Estimates, from a fitted model

ML-estimated direct gap [electronvolts]
PbO₀.₉₉Cl₀.₀₁, 2.88
Bi₂Te₁.₉Se₁.₁, 0.24
Sr₀.₂₉Ca₀.₇₁TiO₃, 3.95
Cs₈TeS₃Br₂₄, 2.53
Rb₆Zr₂Pd₃O₁₀, 2.39
Mg₅.₅Ni₀.₅PdO₈, 3.38
Fe₁.₀₂Te₀.₆₃Se₀.₃₇, 0.70
Ba2C, 0.79
Pb0.9Ba0.1S, 1.26
MgZnSi₂As₄, 1.96
CdHoCuSe₃, 2.00
Na5Be2Sb3, 1.69
HgBi₂Se₄, 0.74
DySI, 3.58
DyTeCl, 2.16
Cs₂Eu₃Sn₂S₈, 2.01
K₂NiC₂, 2.02
Cs₂AgBiI₀.₂₈Br₅.₇₂ (Fm3̄m), 2.49
Lu4Tl2Co2O5, 1.02
HoZn₃H₉, 4.00
CsEr0.06Pr0.94CuS3, 2.07
Nd₁.₁Bi₀.₉S₃, 1.33
SrDy₀.₉₆Bi₀.₀₄KSe₃, 3.08
ErNb₄S₈, 0.71
BaAl₂S₄ (barium thioaluminate), 4.73
GeS0.98Se0.02 (Pnma), 1.58
La₃InO₆, 5.00
CdTl2SiS4 (Pmn21), 2.87
Si0.2Sn0.8P, 1.00
Sr₃BaS₄, 4.14
P₀.₉₄Sn₀.₀₆, 1.80
CsSrLiAs₂Se₆, 1.84